Machine-learning estimates, not calculations

## bixbyite In2O3 (Ia-3), nearest-neighbor pair of interstitial potassium and molybdenum in place of one indium atom
ML-HSE06 results
defect-pair binding energy for Mo_In(+1) + K_i(+1) → Mo_In–K_i(+2): -0.3 eV

## zinc-blende GaAs, one Mn atom in an interstitial position with the Si_As substitutional defect as its nearest neighbour
surrogate HSE06 results
binding energy, neutral complex from neutral partners: 1.47 eV

## germanium, S on Ge's site next to interstitial Mn
ML-HSE06 results
complex binding energy, S_Ge(0) + Mn_i(+1) → S_Ge–Mn_i(+1): 1.44 eV

## monoclinic ZrO2 (P21/c), complex of Ba substituting for Zr and substitutional W on the Zr sublattice
ML-estimated HSE06 results
complex binding energy, Ba_Zr(0) + W_Zr(+2) → Ba_Zr–W_Zr(+2): 0.26 eV

## zinc-blende GaP (F-43m), Mg_Ga substitution paired with an extra, interstitial Cl atom
ML-HSE06 results
binding energy (positive if they attract) (Mg_Ga(-1) + Cl_i(+1) → Mg_Ga–Cl_i(0)): 0.87 eV

## zinc-blende SiGe (F-43m), complex of a vacancy left by a missing Ge atom and Mg occupying one Ge site at nearest-neighbour separation, an ordered alloy
estimated HSE06 results
remark: shallow levels aren't counted
0/-2 charge-state transition energy above the VBM: 0.53 eV

## wurtzite GaN, Ga_i interstitial beside a F atom at an interstitial site
ML-HSE06 results
fixed-charge binding energy for F_i(-1) + Ga_i(+3) → F_i–Ga_i(+2): 2.25 eV

## InGaZnO4 (P2/m), substitutional magnesium on the zinc sublattice paired with a gallium atom at an interstitial site, an ordered alloy
ML-estimated HSE06 results
remark: shallow levels aren't counted
transition level above valence band (+3/+1): 2.6 eV

## CuAu-I ordered InGaAs2 (P-4m2), C on In's site next to P on In's site, an ordered alloy
surrogate HSE06 results
binding energy (Fermi level at the valence band's top): -0.14 eV

## zinc-blende ZnTe, interstitial Cu atoms [+2]
ML-HSE06 results
kinetic barrier to long-range diffusion: 0.43 eV

## baddeleyite-type HfO2, Ag_Hf-B_Hf pair
estimated HSE06 results
binding energy for Ag_Hf(0) + B_Hf(0) → Ag_Hf–B_Hf(0): 1.41 eV

## ZnSe, La_Zn–V_Zn pair in charge state -1, zinc-blende
ML-estimated r2SCAN results
migration enthalpy: 1.83 eV

## wurtzite AlN, Sn in place of one Al atom paired with a W atom occupying an Al site
surrogate HSE06 results
remark: shallow levels aren't counted
thermodynamic 0/-1 level above the valence band: 4.4 eV

## 4H-SiC (P63mc), Cl_i-Cr_i complex
surrogate HSE06 results
energy lowering upon pairing, Cl_i(+1) + Cr_i(0) → Cl_i–Cr_i(+1): 1.28 eV

## CdTe, Pd_i(+2), zinc-blende
ML-predicted r2SCAN results
long-range migration barrier: 0.68 eV

## zinc-blende InP, Sr_In with a neighbouring V_In [-4]
ML-estimated r2SCAN results
kinetic barrier to long-range diffusion: 2.09 eV